Rough figures, taken from calculations and perturbed at random

{"formula": "monoclinic HfO2", "case": "C-Zr pair (C_O–Zr_Hf)", "xc": "approximate HSE06", "complex binding energy (C_O′′ + Zr_Hf× -> (C_O–Zr_Hf)′′, energy released on pairing) [eV]": 0.17}
{"formula": "α-GaN", "case": "As-Be pair (As_N–Be_i)", "xc": "approximate HSE06", "remark": "the host may rearrange around As_N–Be_i(0)", "complex binding energy (As_N× + Be_i•• + 2 e⁻ -> (As_N–Be_i)×, energy released on pairing) [eV]": 0.35}
{"formula": "4H-SiC", "sg": "P63mc", "case": "B-vacancy pair (B_Si–v_Si)", "xc": "approximate HSE06", "remark": "B_Si–v_Si(-4) may not be converged; B_Si–v_Si can rearrange into a lower defect; v_Si can rearrange into a lower defect", "complex binding energy (B_Si′ + v_Si′′′ -> (B_Si–v_Si)′′′′, energy released on pairing) [eV]": -0.57}